Sr$_2$FeTaO$_6$ (P2$_1$/c); ML-r2SCAN; high-frequency dielectric constant: 5.04
LaTh$_2$Ga$_2$NiOs (Imm2); ML-r2SCAN; K$_0$: 89 GPa
non-crystalline Te-Se-Ge (23 at.% Se and 19 at.% Ge, balance Te); ML-r2SCAN+rVV10 (remark: a learned potential made the glass); formation energy per atom (E$_{form}$): 0.00 eV/atom
Pnma MoO3(100) on R3c BiFeO3(11-20); ML-r2SCAN+rVV10 with HSE06 band edges; valence-band edge of MoO$_3$ above that of BiFeO$_3$: -1.81 eV
Ba$_7$Zr(BSe$_3$)$_6$ (R-3), Ba-site Gd; ML-r2SCAN with HSE06 band edges (remark: further charges may be stable; 4f levels left out); E(-/0) - E$_{VBM}$: 2.22 eV
Y5Mg4Ag (P4/mmm); ML-r2SCAN; K$_0$: 47.3 GPa
amorphous Sr73Si22Ta5 oxide; an ML model of a learned potential; ρ: 4.34 g/cm³
V$_2$AsSe$_2$ (R-3m); ML-r2SCAN+D4; G: 27.0 GPa
NdIr$_2$B$_2$Be (I4/mmm), (112) surface plane; ML-r2SCAN; E$_{vac}$ − E$_F$: 4.13 eV
amorphous Si71Ti18B11 oxide; ML-r2SCAN+rVV10 (remark: a learned potential made the glass); Young's modulus: 57 GPa
Co$_3$Mn$_3$Pb$_2$O$_{16}$ (Cm); ML-r2SCAN+U; K$_0$: 120 GPa
C13H24ClNO (P-1); ML-r2SCAN+rVV10; average electron effective mass: 6.7 m_e
Ti$_9$Fe$_3$ReW$_2$C$_6$ (P-3m1); ML-LDA; G: 139 GPa
Ac$_2$GeTe$_4$ (C2/m), (100) surface plane; ML-r2SCAN+rVV10; ionization potential: 5.21 eV
single-layer ZrS$_2$/TiC(100) interface; ML-r2SCAN+rVV10 with HSE06 band edges (remark: this method failed a lab check); φ$_{Bn}$: 0.30 eV
Zn$_2$Co$_2$TeMo$_5$Se$_7$O$_8$ (P2$_1$/c); ML-r2SCAN+U+rVV10; estimated E$_{gap}$: 0.83 eV
amorphous Hf39Al24B19Mg18 oxynitride with 66% N; ML-r2SCAN+rVV10 (remark: a learned potential made the glass); formation energy per atom (E$_{form}$): -2.01 eV/atom
Sr$_2$(SO$_4$)$_2$·H$_2$O (P3$_1$), (11-20) surface plane; ML-r2SCAN; ionization potential: 6.83 eV
ScMn2Sn2 (I4/mmm); ML-r2SCAN; unscreened plasma frequency: 2.51 eV
cubic NaCl(100) on a 4H SiC(0001)A substrate; ML-r2SCAN+rVV10 (remark: this method failed a lab check); work per unit area to separate the interface into two free surfaces: 0.80 J m-2
Au(111) on Y2Si2O7(110) (thortveitite structure); ML-r2SCAN+rVV10 with HSE06 band edges; φ$_{Bn}$: 3.41 eV
InN$_{0.27}$O$_{1.09}$/InGaAs$_2$ heterojunction; ML-r2SCAN with hybrid band edges (remark: a learned potential made the glass; this method failed a lab check); conduction band offset (CBO, In$_1$O$_{1.09}$N$_{0.27}$ minus InGaAs$_2$): -0.50 eV
L-Mg$_2$NF(001) on an orthorhombic perovskite NaMgF$_3$(010) substrate; ML-r2SCAN+rVV10 with HSE06 band edges; valence-band edge of Mg$_2$NF above that of NaMgF$_3$: 4.59 eV
Y$_3$AsTe$_2$ (Pca2$_1$); ML-r2SCAN+rVV10; ΔH$_f$: -1.68 eV/atom
ScPdBi (Cmcm), (130) surface plane; an ML model of the study of adsorption in HSE06+D4 (starting from r2SCAN's structures); CH$_3$ adsorption energy (HSE06+D4): 0.43 eV
Ac$_5$FeRu$_3$Se$_7$ (Cmmm), (151) surface plane; ML-r2SCAN+rVV10; surface energy γ: 0.82 J m-2
caesium selenide (Cs$_2$Se) (Fm-3m), Se-site Br; ML-r2SCAN+rVV10 with HSE06 band edges (remark: further charges may be stable); E(0/+) - E$_{VBM}$: 2.69 eV
monolayer GaS on RuAl(110); ML-r2SCAN+rVV10; work of adhesion W$_{adh}$ for rigid separation: 1.20 J m-2
cubic BaF$_2$(110) on a monoclinic Gd$_3$BiO$_3$(100) substrate; ML-r2SCAN+rVV10 (remark: this method failed a lab check); work per unit area to separate the interface into two free surfaces: 0.86 J m-2
TiRu on 3C-SiC(110); ML-r2SCAN; specific interfacial energy: 2.06 J m-2
NaHoSe$_2$ (R-3m), at 300 kelvin; ML-r2SCAN; isotopically pure lattice thermal conductivity: 3.6 W m-1 K-1
Ho$_2$CoIn$_8$ (P4/mmm); ML-r2SCAN (remark: 4f levels left out); estimated E$_{gap}$: 0.00 eV